| formula | space group | method | density of states at the Fermi energy [per eV per atom] |
|---|---|---|---|
| In4Au3 | I-43d | ML-DFT-r2SCAN | 0.347 |